Machine-learning estimates, not calculations

## Ti5Al2C3(0001) [R-3m] with a molybdenum monoboride (001) [I41/amd] overlayer
surrogate r2SCAN+rVV10 results
work of separation W_sep: 5.16 J m-2

## niobium monoxide (100) [Pm-3m] with a gold(111) [Fm-3m] overlayer
surrogate r2SCAN+rVV10 results
work of separation W_sep: 3.14 J m-2

## dimolybdenum carbide (101) [Pbcn] with a chromium(110) [Im-3m] overlayer
surrogate r2SCAN+rVV10 results
work of separation W_sep: 4.14 J m-2

## Mn3Ga(001) [I4/mmm] with a dysprosium(10-10) [P63/mmc] overlayer
surrogate r2SCAN+rVV10 results
work of separation W_sep: 2.63 J m-2

## erbium arsenide (100) [Fm-3m] with a TiAlN2(001) [P4/mmm] [rock salt (100)] overlayer
surrogate r2SCAN+rVV10 results
work of separation W_sep: 1.84 J m-2

## tetrapalladium sulfide (001) [P-421c] with a LaCd(100) [Pm-3m] overlayer
surrogate r2SCAN+rVV10 results
work of separation W_sep: 4.13 J m-2

## boron subphosphide (10-11) [R-3m] with a tungsten carbide (11-20) [P-6m2] overlayer
surrogate r2SCAN+rVV10 results
remark: this method failed a lab check: work of separation
work of separation W_sep: 3.78 J m-2

## K2PtS2(011) [Immm] with a niobium diselenide (0001) [P63/mmc] overlayer
surrogate r2SCAN+rVV10 results
remark: this method failed a lab check: work of separation
work of separation W_sep: 0.5 J m-2

## molybdenum phosphide (10-11) [P-6m2] with a protactinium(101) [I4/mmm] overlayer
surrogate r2SCAN+rVV10 results
work of separation W_sep: 4.43 J m-2

## dicalcium silicide (001) [Pnma] with a niobium diselenide (0001) [P63/mmc] overlayer
surrogate r2SCAN+rVV10 results
remark: this method failed a lab check: work of separation
work of separation W_sep: 1.35 J m-2

## magnesium iodide (01-11) [P-3m1] with a LaMg(100) [Pm-3m] overlayer
surrogate r2SCAN+rVV10 results
remark: this method failed a lab check: work of separation
work of separation W_sep: 0.81 J m-2

## Fm-3m Pd(111) on P2/c ScTaO4(110)
surrogate r2SCAN+rVV10 results
remark: this method failed a lab check: work of separation
work of separation W_sep: 1.17 J m-2

## lutetium(10-11) [P63/mmc] with a ruthenium(0001) [P63/mmc] overlayer
surrogate r2SCAN+rVV10 results
work of separation W_sep: 4.17 J m-2

## TaRu(101) [P4/mmm] with a HoTl(111) [Pm-3m] overlayer
surrogate r2SCAN+rVV10 results
work of separation W_sep: 2.99 J m-2

## magnesium gallate (001) (spinel structure)/gallium(010) interface
surrogate r2SCAN+rVV10 results
remark: this method failed a lab check: a work of adhesion's change between two substrates
work of separation W_sep: 0.44 J m-2

## Fm-3m NdSb(100) on Cmcm TaB(111)
surrogate r2SCAN+rVV10 results
work of separation W_sep: 2.09 J m-2